{"compound": "gold(111)/strontium telluride (100) interface, lattice match 2", "method": "ML-r2SCAN+rVV10", "remark": "this method failed a lab check", "work of separation [J/m²]": 0.94}
{"compound": "platinum(100)/rhodium(111) interface", "method": "ML-r2SCAN+rVV10", "remark": "this method failed a lab check", "work of separation [J/m²]": 4.93}
{"compound": "monoclinic alumina(100)/Nb3Te(111) interface", "method": "ML-r2SCAN+rVV10", "remark": "this method failed a lab check", "work of separation [J/m²]": 1.24}
{"compound": "thorium mononitride (100)/bismuth oxyselenide (112) interface", "method": "ML-r2SCAN+rVV10", "remark": "this method failed a lab check", "work of separation [J/m²]": 2.15}